## Br1 H2 La1 Se2 [P2₁/m]
ML-r²SCAN results
effective hole mass: 0.91 m₀

## Ag3 Cs1 Te2 [C2/m]
ML-r2SCAN+rVV10 results
effective hole mass: 0.54 m₀

## Co4 Ge1 H1 K2 O11 Sc1 [C2/c]
ML-r²SCAN results
effective hole mass: 10.9 m₀

## Cd3 O28 Sr2 Ta6 Ti4 [P2/m]
ML-r²SCAN results
effective hole mass: 3.6 m₀

## Ce2 O12 P3 Rb1 [R-3c]
ML-r²SCAN results
effective hole mass: 3.9 m₀

## Fe1 Mn1 O6 Ru1 [P312]
ML-r2SCAN+U results
effective hole mass: 2.07 m₀

## Ba7MgSe4F8 [Pccm]
ML-r2SCAN+rVV10 results
effective hole mass: 1.64 m₀

## Ca1 Cl1 Cu1 O3 Sm1 [P4/nmm]
ML-r²SCAN results
effective hole mass: 0.51 m₀